Estimates, from a fitted model

Columns: ML-estimated band gap [eV]; ML-estimated Debye temperature θ_D [K]
NaSmO2 | 5.39 410
NdP₄HO₁₂ | 7.68 410
Al₁.₉₉₆Fe₀.₀₀₄GeO₅ | 6.79 730
NiPO₇ | 2.25 320
Ge₀.₄₁Pb₀.₅₉Se | 0.66 170
Pr₀.₀₅La₁.₉₅Si₂O₇ | 6.74 450
Cs2ScCu3Te4 | 1.43 180
Nb₇Te₂₄I₁₀ | 0.58 150
orthorhombic SrSb (#61) | 0.49 210
CsHf₀.₅S₁.₅O₆ | 6.58 260
Sr₂DyHg₃SO₅ | 2.52 200
K₃MnBr₅ | 4.73 160
monoclinic Er₂H₂W₃Se₂O₁₇ (#11) | 3.90 300
Sr₃In₂(PO₄)₄ | 4.35 420
MgIn₂SiAs₄ | 1.33 280
HfSeTe | 0.47 180